Output of a DFT surrogate for materials that may not exist (not simulated directly).

Task: estimate the ML-HSE result for K2LaNpO6 [Fm-3m].
Answer: estimated band gap 3.14 eV

Q: What does ML-HSE give for B14H18N4Se2 [P-1]?
A: The estimated band gap is 4.18 eV.

Task: estimate the ML-HSE result for La2MnRh2 [Immm].
Answer: estimated band gap 0.00 eV

Task: estimate the ML-HSE result for Pt8Zn2Rh [C2/m].
Answer: estimated band gap 0.00 eV

Task: estimate the ML-HSE result for RbSiNbO5 [Ccce].
Answer: estimated band gap 4.64 eV

Task: estimate the ML-HSE result for La2TaBiTe6 [Pmmn].
Answer: estimated band gap 0.00 eV

Task: estimate the ML-HSE result for U3O8(OH)2 [P-1].
Answer: estimated band gap 3.91 eV

Q: What does ML-HSE give for BaMn8Fe3SnO21 [R3]?
A: The estimated band gap is 1.16 eV.

Task: estimate the ML-HSE result for Be2CdTe3 [R3].
Answer: estimated band gap 2.79 eV

Q: What does ML-HSE06 with spin-orbit coupling give for Sn2BAs [C222]?
A: The estimated band gap is 0.00 eV.

Q: What does ML-G0W0 with spin-orbit coupling give for Ni2HfZrS6 [P312]?
A: The estimated band gap is 1.18 eV.

Q: What does ML-HSE give for Ni21OsO22 [P-1]?
A: The estimated band gap is 1.94 eV.